Output of a DFT surrogate for known or invented materials.

[ML-HSE06 with spin–orbit coupling] Ge0.875Si0.125/GaSb0.125As0.875 heterojunction (substrate: Si(001)) (remark: this method failed a lab check): VBM of Si0.125Ge0.875 relative to GaAs0.875Sb0.125 = 0.23 eV
[ML-HSE06 hybrid DFT] LiMgAlP2 [F-43m, cubic], (100) slab, from the bulk band edges: E_vac − E_VBM = 5.20 eV
[ML-DD-RSH-CAM] K2LiInAs2 [Cmce, orthorhombic], N-on-As substitution (N_As) (remark: further charges may be stable): transition level ε(0/1-) measured from the VBM = 1.68 eV
[ML-r2SCAN+rVV10] monolayer arsenene on PtTe: work of adhesion W_adh for rigid separation = 0.32 J m-2
[an ML model of a dielectric-dependent hybrid with spin–orbit coupling] PbSnO3/Pb0.5Ba0.5SnO3 heterojunction (substrate: Ba0.5Ca0.5TiO3(001)) (remark: this method failed a lab check): VBM of PbSnO3 relative to Ba0.5Pb0.5SnO3 = 0.40 eV
[ML-r2SCAN+U] K2CoNpO6 [R-3, rhombohedral]: shear modulus G = 47.0 GPa
[ML-DFT (PBEsol)] Zn3CuAgHg3S8 [I-42m, tetragonal]: bulk modulus = 70 GPa
[ML-r2SCAN+rVV10] monolayer WS2 on NiSi2(111): work of adhesion W_adh for rigid separation = 0.35 J m-2
[ML-r2SCAN meta-GGA] amorphous Co62Ta21Nb17 alloy (at.%) (remark: a learned potential made the glass): formation energy E_f = 0.05 eV atom⁻¹
[ML-r2SCAN+rVV10] amorphous Co27Si46N15H12 at 2.996 g/cm³ (remark: a learned potential made the glass): formation energy E_f = -0.16 eV atom⁻¹
[ML-r2SCAN+U and HSE06] MgSe(SeH) [Pnma, orthorhombic]: optical dielectric constant = 4.80
[ML-r2SCAN meta-GGA] crystalline Ga3Zr/a-Al2O3, interfacial oxygen 2 nm⁻² (remark: a learned potential made the glass): work of adhesion Wad for rigid separation = 1.97 J m-2